crystal, symmetry, functional, vibrational free energy (200 K) [meV/atom]
Bi₄Zn₃BeSbAs₃O₂₀, "Pm, no. 6", ML-r2SCAN+U, 54.6
YNa₃O₃, "I-43m, no. 217", ML-r2SCAN, 37.6
Bi₂MgK₆Se₄S₃, "P1, no. 1", ML-r2SCAN+rVV10, -8.8
IrAuBr₆, "P-31c, no. 163", ML-r2SCAN+U+rVV10, -11.9
Sc₂Cu₂Ra₄O₉, "Fmmm, no. 69", ML-r2SCAN, 28.8
Sn₂PO₄Cl, "P2₁, no. 4", ML-r2SCAN+rVV10, 48.4
V₂ZnO₆, "Pbcn, no. 60", ML-r2SCAN, 66.5
HfPtGa, P63/mmc, ML-r2SCAN, -8.6
Mn₃Na₂Se₄, "P2/c, no. 13", ML-r2SCAN, -3.5
DySF, "P4/nmm, no. 129", ML-r2SCAN, 24.3
Sc₅O₄, "I4/m, no. 87", ML-r2SCAN, 47.5
Sr4MnTi3O12, R-3m, ML-r2SCAN+U, 50.1
BiIrLu, "F-43m, no. 216", ML-r2SCAN, -18.0
FeSe₄, "C2/m, no. 12", ML-r2SCAN, -1.5
Hf2Co3Cu4, Fmmm, ML-r2SCAN, 9.2
AuSc₆P₂Se₃, "P6₃/mmc, no. 194", ML-r2SCAN, 14.1
Ba3Am6Fe3MoS19, C2, ML-r2SCAN, 6.3
BiGeO₅As, "P-1, no. 2", ML-r2SCAN+U, 51.2
In₃MgSc, "I-4m2, no. 119", ML-r2SCAN, -7.6
CoMnGe, "P-62m, no. 189", ML-r2SCAN, 16.1
PdFeAs₂O₇, "C2/c, no. 15", ML-r2SCAN, 60.9
CuSc2IrO8, Cmmm, ML-r2SCAN+U, 59.1
Ga₅CuSe₄S₄, "P2₁, no. 4", ML-r2SCAN+rVV10, 13.5
MoMnS₄, "P-6m2, no. 187", ML-r2SCAN, 40.1